Estimated by a model fitted to DFT

## NiSi(001) (Pnma) covered by TiB2(0001) (P6/mmm)
ML-predicted r2SCAN+rVV10 results
work of separation: 4.49 J/m²

## GaN(100) (F-43m) covered by Nb2B3(010) (Cmcm)
ML-predicted r2SCAN+rVV10 results
remark: this method failed a lab check: work of separation
work of separation: 5.15 J/m²

## Pm-3m LaPd3(100) on Fm-3m RbF(100)
ML-predicted r2SCAN+rVV10 results
remark: this method failed a lab check: work of separation
work of separation: 0.46 J/m²

## CaCO3(0001) (R-3c) covered by NdB6(111) (Pm-3m)
ML-predicted r2SCAN+rVV10 results
remark: this method failed a lab check: work of separation
work of separation: 0.69 J/m²

## KErS2(10-14) (R-3m) covered by CoGe(110) (C2/m)
ML-predicted r2SCAN+rVV10 results
remark: this method failed a lab check: work of separation
work of separation: 0.91 J/m²

## PtCoO2(01-12) (R-3m) covered by Ir3Ge7(110) (Im-3m)
ML-predicted r2SCAN+rVV10 results
work of separation: 1.9 J/m²

## BaMg2Bi2(0001) (P-3m1) covered by Sr3P2O8(0001) (R-3m)
ML-predicted r2SCAN+rVV10 results
work of separation: 0.71 J/m²

## ThTe(110) (Pm-3m) covered by NiGe(101) (Pnma)
ML-predicted r2SCAN+rVV10 results
work of separation: 2.17 J/m²

## Pm-3n Nb3Ge(111) on Fm-3m NiSi2(111)
ML-predicted r2SCAN+rVV10 results
work of separation: 3.6 J/m²

## P-421c Pd4S(100) on Im-3m W(111)
ML-predicted r2SCAN+rVV10 results
work of separation: 4.75 J/m²

## Fd-3m ScNi2(111) on I-42d SiO2(101)
ML-predicted r2SCAN+rVV10 results
remark: this method failed a lab check: work of separation
work of separation: 3.27 J/m²

## CdSe(11-20) (P6_3mc) covered by Nb3Au(100) (Pm-3n)
ML-predicted r2SCAN+rVV10 results
remark: this method failed a lab check: work of separation
work of separation: 2.1 J/m²